Task: estimate the ML-r²SCAN+rVV10 result for In6GaAs2 in Amm2.
Answer: free-carrier plasma frequency 4.49 eV

Q: What does ML-DFT-r2SCAN give for MnFeCoSi in Fm-3m?
A: The free-carrier plasma frequency is 3.10 eV.

Task: estimate the ML-DFT-r2SCAN result for Y2CuNi3 in P4mm.
Answer: free-carrier plasma frequency 3.70 eV

Task: estimate the ML-DFT-r2SCAN result for GaHfAgIn in P4mm.
Answer: free-carrier plasma frequency 4.66 eV

Task: estimate the ML-DFT-r2SCAN result for Zr4C2P in Cmcm.
Answer: free-carrier plasma frequency 2.64 eV

Q: What does ML-DFT-r2SCAN give for V3Fe2Ga2 in R-3m?
A: The free-carrier plasma frequency is 2.09 eV.

Task: estimate the ML-DFT-r2SCAN result for Yb2Au3B6 in Cmmm.
Answer: free-carrier plasma frequency 2.68 eV

Q: What does ML-DFT-r2SCAN give for Y2IrAuZn4 in Amm2?
A: The free-carrier plasma frequency is 4.06 eV.

Q: What does ML-DFT-r2SCAN give for Zr4Ru5Al in P-6?
A: The free-carrier plasma frequency is 3.46 eV.

Q: What does ML-DFT-r2SCAN give for LaCo3Ge4Pd3 in P31m?
A: The free-carrier plasma frequency is 2.87 eV.

Q: What does ML-DFT-r2SCAN give for NiCu5 in C2/m?
A: The free-carrier plasma frequency is 6.65 eV.

Q: What does ML-DFT-r2SCAN give for Y3Ni4Sn7 in C2/m?
A: The free-carrier plasma frequency is 3.22 eV.

Q: What does ML-DFT-r2SCAN give for OsRhCuSi in F-43m?
A: The free-carrier plasma frequency is 5.81 eV.

Task: estimate the ML-DFT-r2SCAN result for ordered HfTa0.5Nb0.5 in Cmcm.
Answer: free-carrier plasma frequency 4.87 eV

Task: estimate the ML-DFT-r2SCAN result for Sm2AlGe3 in Pnma.
Answer: free-carrier plasma frequency 2.62 eV

Task: estimate the ML-DFT-r2SCAN result for BaCa4Rh2 in Ima2.
Answer: free-carrier plasma frequency 2.18 eV

Q: What does ML-DFT-r2SCAN give for BaMgPtZn in R3m?
A: The free-carrier plasma frequency is 4.16 eV.

Task: estimate the ML-DFT-r2SCAN result for Mn2Ag3 in P4/m.
Answer: free-carrier plasma frequency 4.25 eV

Q: What does ML-DFT-r2SCAN give for Pa6In3Pt11Au2 in I-4m2?
A: The free-carrier plasma frequency is 2.22 eV.

Q: What does ML-DFT-r2SCAN give for BaPtAs in P63/mmc?
A: The free-carrier plasma frequency is 4.43 eV.

Q: What does ML-DFT-r2SCAN give for YNiAl2 in Cmmm?
A: The free-carrier plasma frequency is 4.74 eV.

Task: estimate the ML-DFT-r2SCAN result for Cr3Pd2Se6S5 in P3121.
Answer: free-carrier plasma frequency 1.27 eV

Task: estimate the ML-DFT-r2SCAN result for Mn10Pb3Sn3 in P63/mmc.
Answer: free-carrier plasma frequency 2.70 eV

Q: What does ML-DFT-r2SCAN give for Y5Pd4Cu in P4/mmm?
A: The free-carrier plasma frequency is 5.50 eV.